Calculated results with some random noise added

With approximate HSE06, we obtain for the S-on-O substitution and In substituting for Hf on neighbouring sites in baddeleyite-type HfO2 (remark: In_Hf–S_O(+7) may not be converged; the host may rearrange around In_Hf(+1); the host may rearrange around S_O(+6); S_O(+6) may not be converged; a level of In_Hf–S_O may be missing) a binding energy for In_Hf(+1) + S_O(+6) → In_Hf–S_O(+7) of 1.93 eV.

With approximate HSE06, we obtain for the 1NN complex of substitutional P on the Si site with a single Be atom replacing Si in 4H-SiC a complex binding energy, Be_Si(-1) + P_Si(+1) → Be_Si–P_Si(0) of 0.34 eV.

With approximate HSE06, we obtain for the Ge_Si-O_i complex in alpha-quartz SiO2 (P3221) a complex binding energy, Ge_Si(0) + O_i(+1) → Ge_Si–O_i(+1) of 0.33 eV.